Properties predicted by machine learning for known or invented materials

ML-r2SCAN+rVV10 run on amorphous Se-Ge-In (14 at.% Ge and 12 at.% In, balance Se) (remark: a learned potential made the glass) finished: elastic modulus (E) = 18 GPa
ML-r2SCAN+rVV10 run on amorphous Se-Ag-Ga (12 at.% Ag and 7 at.% Ga, balance Se) (remark: a learned potential made the glass) finished: elastic modulus (E) = 21 GPa